- Ba2HfZrN4 (I-4, No. 82), N antisite on the Ba site (NBa): ML-DD-RSH-CAM (remark: further charges may be stable) (0/+) defect level above the top of the valence band 1.3 eV
- LaNd3Ag4Te7Se (R3, No. 146), (2-1-13) face: ML-r2SCAN+rVV10 (remark: 4f levels left out) VBM depth below vacuum 5.1 eV
- amorphous hafnium-germanium-carbon (34 at.% Hf, 29 at.% Ge and 37 at.% C, 2.308 g/cm3): ML-r2SCAN+rVV10 (remark: a learned potential made the glass) E_form -0.3 eV per atom
- Li in Ag at 750 K: ML-DFT-r2SCAN ΔG_seg at grain boundaries -0.1 eV